formula, symmetry, case, theory, result
Ti4C2As, Cmcm, (100) slab, ML-RPBE, ΔE_Cl (RPBE) -2.75 eV
Ti4Ru3, P63/m, (0001) slab, an ML model of the study of adsorption in HSE06+D4 (starting from r²SCAN+rVV10's structures), sulfur adsorption energy E_ads at the HSE06-D4 level -3.56 eV
In3Sn2Ge, P21/c, (010) surface, ML-RPBE, ΔE_C (RPBE) 4.04 eV
DyPtIn, P-62m, (21-30) slab, ML-r²SCAN, r2SCAN-calculated adsorption energy E_ads for H2O -0.95 eV
Na2LiAlP2, Cmce, (201) slab, an ML model of the study of adsorption in HSE06+D4 (starting from r²SCAN's structures), oxygen adsorption energy E_ads at the HSE06-D4 level 0.09 eV
Zr3Ni, P4/mmm, (001) surface, ML-RPBE, ΔE_O (RPBE) -2.89 eV
Zn2SnSiSb4, Pbcn, (110) slab, ML-r²SCAN, Ead of S using r²SCAN -0.62 eV
Dy2Mo3O12, Pba2, (111) slab, an ML model of the study of adsorption in HSE06 (starting from r²SCAN's structures), HSE06 ΔE_ads(H) 0.20 eV